According to ML-r²SCAN+U and HSE06, Sr2Mn(AlO3)2 (C2/m) has a high-frequency dielectric constant of 3.18.

At the ML-r²SCAN+rVV10 level, amorphous La0.33Al0.27Zn0.21Zr0.19O1.49 (remark: a learned potential made the glass) shows an energy of formation of -3.23 eV atom⁻¹.

According to ML-r²SCAN+rVV10 with HSE06 band edges, monolayer GeSe on graphite (remark: this method failed a lab check) has an n-type Schottky barrier height of 1.40 eV.

At the ML-r²SCAN with HSE06 band edges level, the O-terminated diamond(001)–Pd2B interface (remark: this method failed a lab check) shows an n-type Schottky barrier height of 2.85 eV.

At the ML-HSE06 level, the (11-20) facet of cesium rubidium strontium nitride (CsRbSr2N18) (R3m) (from the bulk band edges) shows an IP of 5.97 eV.

According to ML-HSE06, V on O's site in Sr6ZrO8 (Fm-3m) (remark: further charges may be stable) has a (+1/0) charge transition level above the VBM of 3.60 eV.

According to ML-r²SCAN+rVV10, P21/m ZrTe3(001) on R-3m RbNdO2(0001) (remark: this method failed a lab check) has a work of interfacial separation of 0.38 J/m^2.

At the ML-r2SCAN level, Sr2Ge2Si (Fmmm) shows an unscreened plasma frequency of 2.85 eV.

According to ML-r²SCAN+rVV10 with HSE06 band edges, the P42/mnm TiO2(100)/Pm-3m KMgF3(110) interface has a valence band offset ΔEv (positive if lower in KMgF3) of 2.95 eV.

According to ML-r²SCAN+rVV10, amorphous Te0.49Sb0.33Al0.18 (remark: a learned potential made the glass) has a density of 5.37 g/cm3.

At the ML-r²SCAN+rVV10 with HSE06 band edges level, P21/m MoTe2(001) on Ia-3 Ho2O3(100) (remark: this method failed a lab check; 4f levels left out) shows an n-type Schottky barrier height of 2.76 eV.

According to ML-r²SCAN+rVV10, the (221) surface of HfNi8InGa6 (Pm-3m) has a surface energy per unit area of 1.71 J/m^2.

At the ML-r²SCAN+rVV10 level, amorphous HfTeZrOx (Hf:Te:Zr = 79:11:10) (remark: a learned potential made the glass) shows a Young's modulus of elasticity of 132 GPa.

According to ML-r²SCAN+rVV10, S/Se site exchange in Bi2Se2S (R-3m) (charge: 0) has an energy cost of swapping two nearby atoms of 0.11 eV.

At the ML-r²SCAN+rVV10 level, ruthenium indium antimonide (Ru2InSb5) (P4/mmm) shows a bulk modulus of 102 GPa.

At the ML-HSE06 on a learned potential's paths level, Mg diffusion via vacancies in magnesium gallium oxide (MgGaO2) (R-3m) (ion charge: 1, path: the easiest) shows a migration barrier Em of 1.47 eV.

According to ML-PBEsol, the (011) facet of intermetallic Pd2InSn (Imma) has a vacuum work function of 4.42 eV.

According to ML-DD-RSH-CAM with spin-orbit coupling, magnesium metatitanate (MgTiO3) (Pnma) has an estimated bandgap energy of 5.05 eV.

At the ML-r2SCAN level, InSc14Pd (Cmmm) shows an unscreened plasma frequency of 1.61 eV.

At the ML-r2SCAN level, intermetallic La2MgAu4Sn3 (P-4m2) shows a shear modulus G of 29.2 GPa.

According to ML-r²SCAN on a learned potential's paths, Ca diffusion via vacancies in dicalcium silicide (Ca2Si) (P63/mmc) (path: the easiest) has a migration barrier Em of 0.40 eV.

At the ML-r2SCAN level, the (001) facet of lithium actinium oxide (LiAcO2) (P21/c) (from the bulk band edges) shows an IP of 4.67 eV.

According to ML-r²SCAN+rVV10, the (110) facet of strontium antimonide (SrSb2) (Pnma) has a surface energy per unit area of 0.60 J/m^2.

According to ML-r2SCAN, I in W at 800 K has a ΔG_seg (bulk → GB) of -2.33 eV.

According to ML-r2SCAN, Na2Nb2SeO3 (P3m1) has a conduction-band effective mass of 1.14 m0.

At the ML-r²SCAN+D3 level, amorphous Te0.75As0.14Ge0.11 (remark: a learned potential made the glass) shows a ΔEf of 0.10 eV atom⁻¹.

At the ML-r²SCAN with HSE06's shift level, amorphous S0.63In0.27Sb0.1 (remark: a learned potential made the glass; this method failed a lab check) shows an estimated Tauc gap of 1.92 eV.

According to ML-PBEsol, titanium niobium germanide (Ti3NbGe2) (I4mm) has a formation energy of -0.62 eV atom⁻¹.

According to ML-r²SCAN with HSE06 band edges, N on O's site in NaB(OH)4 (P212121) (in the growth that favours it most) (remark: further charges may be stable) has a defect formation energy at mid-gap of 2.67 eV.

According to an ML model of the study of a defect (r²SCAN, against HSE06's band edges), V_{O} in calcium zirconium borate (CaZr(BO3)2) (R-3) (remark: further charges may be stable) has an E_form (mid-gap Fermi level, growth conditions favoring the defect) of 1.37 eV.

At the ML-DD-RSH-CAM level, Cu_{Ca} in calcium indium sulfide (CaIn2S4) (Cccm) (remark: further charges may be stable) shows a (0/-1) charge transition level above the VBM of 1.56 eV.

At the ML-RPBE level, the (013) surface of HfZr2TiSi6Se2 (Amm2) shows an Ead of C using RPBE of 2.69 eV.